Crystal	Space group	Method	Estimated band gap [eV]
Bi2CuInO6	Pbam	ML-hybrid DFT (HSE06)	1.47
K2BF6	Cm	ML-hybrid DFT (HSE06)	4.10
Zn3MgCa2As6O21	Pm	ML-hybrid DFT (HSE06)	4.40
La6IO12	R-3	ML-hybrid DFT (HSE06)	0.59